Within an ML model of a learned potential, glassy SiAsTe (atomic ratio Si:As:Te = 22:12:66) is found to have a ρ of 4.67 g/cc.
amorphous Si55Y45 oxynitride with 27% N was studied in an ML model of a learned potential, where its ρ equals 3.94 g/cc.